Learned estimates of DFT results for real and hypothetical materials (not first-principles results)

ML-PBE0 gives Sr8Zr3TiGe4S24 [Pm-3m, cubic] a high-frequency dielectric constant ε_∞ of 6.9. ML-hybrid DFT (HSE06) gives Cs3U2NpS9 [P-3m1, trigonal] a high-frequency dielectric constant ε_∞ of 7.9. ML-DFT (r2SCAN) predicts that PbNd3Hf3SbO14 [Cc, monoclinic] has a high-frequency dielectric constant ε_∞ of 4.6. ML-DFT (r2SCAN) predicts that SrHgF4 [I222] has a high-frequency dielectric constant ε_∞ of 2.7. ML-hybrid DFT (HSE06) gives TaAg7Au4S8 [P1, triclinic] a high-frequency dielectric constant ε_∞ of 6.6. ML-r2SCAN+rVV10 and PBEsol gives Ba3MnRu2Se5S6 [P2_1, monoclinic] a high-frequency dielectric constant ε_∞ of 12. ML-DFT (r2SCAN) gives Cu3PSe2S2 [C2, monoclinic] a high-frequency dielectric constant ε_∞ of 11. ML-DFT (r2SCAN) gives cadmium metaphosphate (CdP2O6) [C2/c, monoclinic] a high-frequency dielectric constant ε_∞ of 2.6. ML-r2SCAN+U and HSE06 predicts that Ba3Co4MoF24 [C2/c] has a high-frequency dielectric constant ε_∞ of 2.5. ML-hybrid DFT (HSE06) predicts that Nd2ZnO4 [I4_1/a, tetragonal] has a high-frequency dielectric constant ε_∞ of 4.0. ML-DFT (r2SCAN) predicts that BiMgSiS4 [P4/nnc, tetragonal] has a high-frequency dielectric constant ε_∞ of 5.7. ML-HSE06, on the structure from r2SCAN gives Mg4ZrTl2Cd2Cu4Te11 [C2, monoclinic] an electronic contribution to the relative permittivity at the HSE06 level of 7.8. ML-hybrid DFT (HSE06) predicts that CaYF6 [P-1, triclinic] has a high-frequency dielectric constant ε_∞ of 2.4. ML-r2SCAN+U and HSE06 predicts that Co3Mn3V2O16 [P1, triclinic] has a high-frequency dielectric constant ε_∞ of 6.6. ML-DFT (r2SCAN) predicts that Ta2SiMoPtO12 [Ima2, orthorhombic] has an electronic contribution to the dielectric constant from r2SCAN of 5.3. ML-HSE06, on the structure from r2SCAN predicts that SrMnTeO6 [P312, trigonal] has a high-frequency dielectric constant ε_∞ of 3.8.